Approximate values: calculated results with some random noise added.

The approximate hybrid DFT (HSE06) number for the double acceptor level (-1/-2) below Ec of substitutional As on the Si site neighboring a Ge-site vacancy (AsSi–VGe) in zinc-blende Si0.5Ge0.5 (ordered alloy) (remark: As_Si–v_Ge(-1) can rearrange into a lower defect; As_Si–v_Ge(-2) can rearrange into a lower defect) is -0.63 eV.
Method: approximate hybrid DFT (HSE06); property: binding energy for neutral defects (energy cost of separating the pair); structure: a substitutional Si dopant neighboring the F interstitial (Si_Ge–F_i) in α-germanium; value: about 0.40 eV.
For Bi_P at the In0.5Al0.5P/In0.5Ga0.5P(001) interface (sheet concentration of 0.78×10¹⁴ atoms/cm²), the segregation energy E_seg from the In0.5Ga0.5P interior expected from approximate DFT (r2SCAN) is 0.0 eV.
The segregation energy E_seg from the Si0.75Ge0.25 interior obtained with approximate DFT (r2SCAN) for substitutional Se on Ge or Si sites at the Si0.75Ge0.25/Si(001) interface (sheet concentration of 1.69×10¹⁴ atoms/cm²) (remark: the alloy is an ordered stand-in) is 0.0 eV.
The E_seg,min for copper containing dissolved scandium at 850 kelvin, according to approximate DFT (r2SCAN), is -1.3 eV.
